These calculated values have been blurred a little, so none is exact

We ran approximate DFT (r2SCAN) on migration of the Na interstitial in 3C-SiC (#216) (q=+1) and found that its migration barrier (in all three dimensions) is 1.82 eV.

When migration of the Cl interstitial in monoclinic ZrO$_2$ (#14) (q=+1) is calculated with approximate DFT (r2SCAN) (remark: The r2SCAN search in 96 sites also met a path whose top is at only about 1.2 eV), the migration barrier (within the (1 0 0) plane) is 1.57 eV.

When migration of the S interstitial in diamond-cubic Ge (#227) (q=0) is calculated with approximate DFT (r2SCAN), the migration barrier (in all three dimensions) is 1.29 eV.

When migration of the Mo interstitial in β-Ga$_2$O$_3$ (#12) (q=+2, unpaired electrons: 2) is calculated with approximate DFT (r2SCAN) (remark: In r2SCAN a form with the displaced host atom further from the guest, or the host further rearranged, lies up to 0.3 eV below the lowest compact form), the migration barrier (along [0 1 0]) is 1.15 eV.